Approximate values from a learned model for possibly hypothetical materials (not calculations)

ML-r2SCAN run on Ba6Lu4O10(O2)3 [P-1, no. 2] (remark: without LO-TO splitting) finished: highest Γ-point phonon frequency = 918 cm^-1
ML-r2SCAN+rVV10 run on Tl4TeSe [P21/m, no. 11] (remark: without LO-TO splitting) finished: highest Γ-point phonon frequency = 131 cm^-1
ML-r2SCAN run on CaCdZrTiO6 [P42, no. 77] (remark: without LO-TO splitting) finished: highest Γ-point phonon frequency = 797 cm^-1
ML-r2SCAN+U run on MnFeZr2O5N [P31m, no. 157] (remark: without LO-TO splitting) finished: highest Γ-point phonon frequency = 732 cm^-1
ML-r2SCAN run on K3Rh3NpS8 [P-1, no. 2] (remark: without LO-TO splitting) finished: highest Γ-point phonon frequency = 343 cm^-1
ML-r2SCAN+rVV10 run on Ca3Er4Te4Se5 [P1] (remark: without LO-TO splitting) finished: highest Γ-point phonon frequency = 215 cm^-1
ML-r2SCAN run on Ca3TiN3 [Cmcm, no. 63] (remark: without LO-TO splitting) finished: highest Γ-point phonon frequency = 739 cm^-1
ML-r2SCAN run on LiTi16Ta5C14O9 [P31m, no. 157] (remark: without LO-TO splitting) finished: highest Γ-point phonon frequency = 774 cm^-1
ML-r2SCAN run on KEu2Mg2Ti2F15 [I4/mmm, no. 139] (remark: without LO-TO splitting) finished: highest Γ-point phonon frequency = 581 cm^-1
ML-r2SCAN run on Be15Al6Zn4Pt5 [P1] (remark: without LO-TO splitting) finished: highest Γ-point phonon frequency = 660 cm^-1
ML-r2SCAN run on AgCoS2 [P21/m, no. 11] (remark: without LO-TO splitting) finished: highest Γ-point phonon frequency = 422 cm^-1
ML-B3LYP run on ThTi2O6 [P-31m] (remark: without LO-TO splitting) finished: highest Γ-point phonon frequency = 714 cm^-1
ML-r2SCAN+rVV10 run on N6F12Na2O12S2 [P-1, no. 2] (remark: without LO-TO splitting) finished: highest Γ-point phonon frequency = 1649 cm^-1
ML-r2SCAN run on RaPd2AuF8 [P2/m] (remark: without LO-TO splitting) finished: highest Γ-point phonon frequency = 531 cm^-1
ML-r2SCAN run on TaSb2 [C2/m] (remark: without LO-TO splitting) finished: highest Γ-point phonon frequency = 228 cm^-1
ML-r2SCAN+rVV10 run on Bi8As7P [F-43m, no. 216] (remark: without LO-TO splitting) finished: highest Γ-point phonon frequency = 238 cm^-1